1. intermetallic Ti3Pt8Sc (Cm): ML-r2SCAN shear elastic modulus 83 GPa